formula & symmetry & case & method & remark & transition level above valence band (+1/0) [eV] \\
\hline
AgVO3·H2O & Pnma & Sr on Ag's site & ML-r2SCAN+rVV10 with HSE06 band edges & further charges may be stable & 2.32 \\
orthorhombic magnesium tetraborate & Iba2 & vacancy on the oxygen sublattice (VO) & ML-r2SCAN with HSE06 band edges & further charges may be stable & 3.75 \\
orthorhombic calcium thiosilicate & Pnma & magnesium dopant on a calcium site (MgCa) & ML-r2SCAN with HSE06 band edges & further charges may be stable & 0.34 \\
triclinic phosphorus & P-1 & sulfur substitutional (SP) & ML-HSE06 & further charges may be stable & 0.93 \\
monoclinic CdS3Zn2 & Cc & aluminum dopant on a zinc site (AlZn) & ML-DD-RSH-CAM & further charges may be stable & 3.49 \\
orthorhombic SiTeZn3 & Pnma & aluminum dopant on a zinc site (AlZn) & ML-r2SCAN with HSE06 band edges & further charges may be stable & 0.71 \\
cotunnite-type calcium fluoride & - & scandium dopant on a calcium site (ScCa) & ML-HSE06 & further charges may be stable & 7.96 \\
rhombohedral Ca2LaNbO6 & R3 & zirconium dopant on a lanthanum site (ZrLa) & ML-DD-RSH-CAM & further charges may be stable & 5.31 \\
Al2GeSe & I-42d & Mn on Al's site & ML-DD-RSH-CAM & further charges may be stable & 0.06 \\
monoclinic RhSSn & P2_1/c & fluorine dopant on a sulfur site (FS) & ML-r2SCAN with HSE06 band edges & further charges may be stable & 0.29 \\
cubic MgSe4Zn3 & P-43m & zinc-on-selenium antisite defect (ZnSe) & ML-r2SCAN with HSE06 band edges & further charges may be stable & 1.71 \\
Sr5Tm2Mg3Bi3F13 & Cc & Bi vacancy & ML-r2SCAN with HSE06 band edges & further charges may be stable; 4f levels left out & 1.43 \\
triclinic CrN3Sr2 & P-1 & carbon dopant on a nitrogen site (CN) & ML-r2SCAN with HSE06 band edges & further charges may be stable & 0.38 \\
trigonal CaCu2S2 & P-3m1 & rhodium dopant on a copper site (RhCu) & ML-HSE06 & further charges may be stable & 0.59 \\
monoclinic CdPSb & C2 & sulfur dopant on a phosphorus site (SP) & ML-DD-RSH-CAM & further charges may be stable & 0.66 \\
CdSe & F-43m & Se on Cd's site & ML-DD-RSH-CAM & further charges may be stable & 0.78 \\